Machine-learning estimates, not calculations

β-Si3N4, antimony hopping between interstitial positions, q = +3
functional: surrogate r²SCAN
migration barrier: 0.35 eV